Crystal; Method; Remark; Work per unit area to separate the interface without relaxation [J m⁻²]
crystalline AuMo/amorphous ZrO₂ stack; ML-r2SCAN; a learned potential made the glass; 1.96
WPt on amorphous HfO2; ML-r2SCAN; a learned potential made the glass; 2.35
OsRu/amorphous ZrO₂ stack; ML-r2SCAN; a learned potential made the glass; 2.26
Pt₃Ga/amorphous Al₂O₃ stack; ML-r2SCAN; a learned potential made the glass; 1.17
crystalline TaZrC₂/amorphous HfO₂ stack, with 2 interfacial O atoms per nm²; ML-r2SCAN; a learned potential made the glass; 3.60
Pt3Os on amorphous HfO2; ML-r2SCAN; a learned potential made the glass; 1.60
largely disordered AuTl on amorphous SiO2; ML-r2SCAN; a learned potential made the glass; 0.15
PbPd/amorphous Al₂O₃ stack; ML-r2SCAN; a learned potential made the glass; 0.23